# Values estimated by a neural network for known or invented materials

ML-r²SCAN+rVV10 with HSE06 band edges run on P2_1/c NdCuS2(001) grown on I4/mmm Ba2ZrS4(110) (remark: 4f levels left out) finished: conduction offset (film less substrate) = 1.5 eV
ML-r²SCAN+rVV10 with HSE06 band edges run on F-43m GaAs(100) grown on Cmc2_1 Bi2GeO5(110), lattice match 2 finished: conduction offset (film less substrate) = 0.4 eV